Read every value below as a machine-learned estimate of what the stated method would give, not as a calculation or measurement. Some random noise has been added.

Within the surrogate HSE06 hybrid DFT approximation, the association energy (neutral pair from neutral constituents, isolated defects minus complex) for a Pd substitutional on Ga paired with the vanadium interstitial in GaP (gallium phosphide) takes the value 2.1 eV.
With surrogate HSE06 hybrid DFT, the complex binding energy for neutral defects (positive means attraction) for the Cuᵢ-Au_{Ti} complex in rutile O₂Ti is about 2.38 eV.
According to surrogate HSE06 hybrid DFT, the association energy for neutral pair from neutral constituents (positive if bound) for the Crᵢ-Naᵢ complex in cuprite Cu₂O equals about 2.0 eV.
Question: For the Zr-C pair (Zr_i–C_i) in zinc-blende ZnS (F-43m, no. 216), what is the association energy for neutral defects (positive if bound) in surrogate HSE06 hybrid DFT? Answer: 4.4 eV.
The surrogate HSE06 hybrid DFT complex binding energy for neutral pair from neutral constituents (energy cost of separating the pair) for the V_Te-P_Te complex in cubic TeZn (F4̄3m) is about 2.1 eV.
The table lists the surrogate HSE06 hybrid DFT binding energy (positive if they attract) (between neutral defects) for a S$_{\mathrm{i}}$-Au$_{\mathrm{Y}}$ pair in cubic yttria (Ia$\bar{3}$) as about 2.3 eV.
The complex binding energy (neutral defects, positive = bound) that surrogate HSE06 hybrid DFT assigns to a pair made of a H dopant on a S site and a Cd dopant on a W site (H$_{S}$–Cd$_{W}$) in tungstenite (S$_2$W) (P6$_3$/mmc) is 1.4 eV.
For reference, the surrogate HSE06 hybrid DFT E_bind (positive means attraction) for neutral pair from neutral constituents for a silver substitutional on aluminum next to a scandium interstitial defect in corundum (aluminum(III) oxide) is 8.47 eV.
For reference, the surrogate HSE06 hybrid DFT pairing energy (energy released on pairing) for neutral defects for Si on S's site next to interstitial Zr in 2H-MoS2 (P63/mmc) is 2.1 eV.
The surrogate HSE06 hybrid DFT result for the pairing energy (neutral defects, energy cost of separating the pair) of Au in an interstitial position neighboring Pd in an interstitial position (Au<sub>i</sub>–Pd<sub>i</sub>) in C-type Sc<sub>2</sub>O<sub>3</sub> is 3.20 eV.
Turning to interstitial Al next to interstitial F in InGaZnO4 (P2/m, an ordered alloy), the surrogate HSE06 hybrid DFT E_b (positive means attraction) for neutral pair from neutral constituents amounts to 3.92 eV.
With exchange and correlation described by surrogate HSE06 hybrid DFT, the association energy for neutral pair from neutral constituents (positive means attraction) for a Bi–Na defect pair (Bi_Si–Naᵢ) in β-trisilicon tetranitride is 1.0 eV.
Based on surrogate HSE06 hybrid DFT, the pairing energy (isolated neutral defects minus neutral pair, positive if bound) for the nearest-neighbour configuration of P substituting for Se and one Zr atom adsorbed on the sheet in 1L-WSe2 is estimated at 1.4 eV.
Q: What is the surrogate HSE06 hybrid DFT E_bind for neutral defects (positive = bound) for substitutional Ta on the Zn site next to a S interstitial (Ta_{Zn}–S_{i}) in zinc-blende ZnS? A: about 3.7 eV.
Q: What is the surrogate HSE06 hybrid DFT pair binding energy (neutral pair from neutral constituents, energy released on pairing) for an yttrium atom occupying a magnesium lattice site adjacent to a manganese interstitial (Y(Mg)–Mn(i)) in rocksalt MgO? A: 1.5 eV.
Turning to the Sr–vacancy complex (SrGe–VO) in α-quartz germania, the surrogate HSE06 hybrid DFT binding energy for neutral pair from neutral constituents (energy released on pairing) amounts to 6.1 eV.
